Rough figures, taken from calculations and perturbed at random.

The approximate hybrid DFT (HSE06) data give the binding energy (positive if they attract) (S_O(+2) + Si_Ga(+1) → S_O–Si_Ga(+3)) for S on O's site next to Si on Ga's site in beta-Ga2O3 (C2/m) as about -1.44 eV.
The entry for F substituting for O next to a vacancy on the O sublattice (F$_{\mathrm{O}}$–V$_{\mathrm{O}}$) in m-HfO$_2$ records the approximate hybrid DFT (HSE06) binding energy (positive if they attract) (Fermi level at the conduction band's bottom) as about 0.4 eV.
Here the binding energy (positive if they attract) (Al_Zn(+1) + Al_Zn(+1) → Al_Zn–Al_Zn(+2)) for Al substituting for Zn next to Al substituting for Zn (Al$_{\mathrm{Zn}}$–Al$_{\mathrm{Zn}}$) in cubic TeZn is given by approximate hybrid DFT (HSE06) as about -0.1 eV.
The entry for Ge on Ga's site next to Mg on Ga's site in wurtzite GaN (P63mc) records the approximate hybrid DFT (HSE06) binding energy (positive if they attract) (Fermi level at mid-gap) as about 0.5 eV.
[approximate hybrid DFT (HSE06)] The binding energy (positive if they attract) (Fermi level at the valence band's top) for In substituting for Ga next to In substituting for Ga (In$_{\mathrm{Ga}}$–In$_{\mathrm{Ga}}$) in wurtzite GaN (P6$_3$mc) is about -0.2 eV.
